Machine-learning estimates, not calculations

Q: What does surrogate HSE06 give for substitutional Br on the O site in the first coordination shell of one N atom in an interstitial position in m-HfO2 (remark: shallow levels aren't counted)?
A: The location of ε(+4/+3) above the valence band edge is 1.06 eV.

Q: What does ML-predicted HSE06 give for the nearest-neighbour configuration of Pt on the C sublattice and Bi occupying one Si site in 4H-SiC (remark: shallow levels aren't counted)?
A: The position of the +1/0 level above the VBM is 1.71 eV.

Task: estimate the ML-HSE06 result for the Mg_Zr-O_Zr complex in monoclinic ZrO2 in P21/c (remark: shallow levels aren't counted).
Answer: ε(+2/+1) referenced to the valence band edge 0.92 eV

Q: What does ML-estimated HSE06 give for an interstitial N atom and the Si-on-Al substitution on neighbouring sites in alpha-Al2O3 in R-3c (remark: shallow levels aren't counted)?
A: The transition level above valence band (+1/0) is 3.08 eV.